Estimated by a model fitted to DFT

crystal; space group; system; method; E_bind for V_{O}⁺² + vanadium_{i}⁺¹ → (V_{O}-vanadium_{i})⁺³ (isolated defects minus complex) [eV]
monoclinic hafnium oxide; P2_1/c; pair made of the oxygen vacancy and vanadium in an interstitial position; surrogate DFT-HSE06; 0.3